A fitted model's guesses (not first-principles results):

Within ML-DFT (r2SCAN), tetragonal LaMg6Ga2 (space group P4/mmm) is found to have a luminous transmittance of a 10 nm thick film of 18.3 %.

Within ML-DFT (r2SCAN), orthorhombic Sc2Pd4Al5 (space group Fmmm) is found to have a luminous transmittance of a 10 nm thick film of 30.2 %.

monoclinic La8NiCu2 (space group C2/m) was studied in ML-r²SCAN+rVV10, where its luminous transmittance of a 10 nm thick film equals 21.9 %.

Within ML-DFT (r2SCAN), monoclinic Y21Mg11BiRh (space group Pm) is found to have a luminous transmittance of a 10 nm thick film of 31.2 %.

Within ML-DFT (r2SCAN), SrNiPd (space group Pnma) is found to have a luminous transmittance of a 10 nm thick film of 30.7 %.

Within ML-DFT (r2SCAN), triclinic TaRh8Pb3Au4 (space group P1) is found to have a luminous transmittance of a 10 nm thick film of 18.4 %.

tetragonal Ba3Cd2In8Pd3 (space group P4mm) was studied in ML-DFT (r2SCAN), where its luminous transmittance of a 10 nm thick film equals 32.4 %.

Within ML-DFT (r2SCAN), MnNi5As (space group P4/mmm) is found to have a luminous transmittance of a 10 nm thick film of 18.4 %.

Within ML-DFT (r2SCAN), orthorhombic La2Mn (space group Cmcm) is found to have a luminous transmittance of a 10 nm thick film of 23.4 %.

InPt2Si2 (space group P4/nmm) was studied in ML-DFT (r2SCAN), where its luminous transmittance of a 10 nm thick film equals 28.9 %.

orthorhombic Mn3FeSn4Pt24 (space group Cmmm) was studied in ML-DFT (r2SCAN), where its luminous transmittance of a 10 nm thick film equals 13.4 %.

tetragonal Mg2PdSn2 (space group I41/amd) was studied in ML-DFT (r2SCAN), where its luminous transmittance of a 10 nm thick film equals 18.0 %.

Within ML-DFT (r2SCAN), Zn3Pd3Pt6Rh2 (space group C222) is found to have a luminous transmittance of a 10 nm thick film of 18.3 %.

Within ML-r²SCAN+rVV10, orthorhombic Nb2NiS5 (space group Cmcm) is found to have a luminous transmittance of a 10 nm thick film of 36.0 %.

Within ML-DFT (r2SCAN), Sc6Cu23Ge (space group Fm-3m) is found to have a luminous transmittance of a 10 nm thick film of 29.5 %.

Within ML-DFT (r2SCAN), Hf3Al3Zn3Ni2Ir2 (space group R3) is found to have a luminous transmittance of a 10 nm thick film of 24.2 %.